Source of all values: a machine-learned model estimating the named method's output, not calculations or measurements. Some random noise has been added.

The table lists the surrogate HSE06 binding energy E<sub>b</sub> (energy cost of separating the pair) for neutral defects for Ru on Ge's site next to interstitial F in zinc-blende SiGe (F-43m, an ordered alloy) as 0.4 eV.
Our surrogate HSE06 estimate of the E_bind (energy released on pairing) for neutral pair from neutral constituents for Y on Ge's site next to interstitial B in diamond-cubic Ge (Fd-3m) is about 3.44 eV.
What does surrogate HSE06 give for the total binding energy (energy released on assembling the neutral cluster from isolated neutral defects) of a complex of one vacancy and one Ge and three S on adjoining lattice sites in diamond cubic silicon (Fd$\bar{3}$m)? about 8.5 eV.
The surrogate HSE06 E_bind (energy cost of separating the pair) for neutral pair from neutral constituents for the complex formed by a substitutional vanadium impurity and a Zn interstitial defect in elemental silicon-I is about 1.1 eV.
We report the surrogate HSE06 binding energy (positive if they attract) (between neutral defects) for a complex of substitutional Na and substitutional Zr (Na_Si–Zr_Si) in Si-I as about 2.25 eV.
Our surrogate HSE06 estimate of the interstitial trapping energy (energy before capture minus energy after, neutral charge states throughout) for the Ta_i defect bound to the dopant-decorated vacancy Sn2V in germanium is about 2.6 eV.
Modelling the Zn-Mo pair (Zn_Ge–Mo_i) in diamond-cubic Ge (Fd-3m, No. 227) with surrogate HSE06, one finds that the association energy (neutral defects, positive if bound) is about 1.8 eV.
In surrogate HSE06, the complex binding energy for neutral defects (positive means attraction) associated with Be on Ge's site next to Mo on Ge's site in diamond-cubic Ge (Fd-3m) is 0.2 eV.
Our surrogate HSE06 estimate of the binding energy E_b (neutral pair from neutral constituents, isolated defects minus complex) for the complex formed by a manganese-on-germanium substitution and the gold interstitial in zinc-blende SiGe (F-43m, an ordered alloy) is 1.9 eV.
The binding energy (positive if they attract) (between neutral defects) obtained with surrogate HSE06 for Ni on Ge's site next to Ru on Si's site in zinc-blende SiGe (F-43m, an ordered alloy) is 0.00 eV.
For Au on Si's site next to Na on Ge's site in zinc-blende SiGe (F-43m, an ordered alloy), surrogate HSE06 gives the binding energy of the complex for neutral pair from neutral constituents (isolated defects minus complex) as about 2.0 eV.
System: the complex formed when the Pt_i defect joins the dopant-decorated vacancy C4V in diamond cubic Si; functional: surrogate HSE06; sequential binding energy (energy with which the preformed neutral cluster holds one further neutral interstitial): about 1.7 eV.
Going by surrogate HSE06, the stepwise interstitial binding energy for one Li atom in an interstitial position trapped by the Sb3V cluster in diamond-cubic Ge (Fd-3m) (remark: all defects neutral) should be 1.15 eV.
System: Pd on Si's site next to interstitial Cl in diamond cubic Si (Fd-3m); functional: surrogate HSE06; binding energy E_b (neutral pair from neutral constituents, positive means attraction): 1.88 eV.
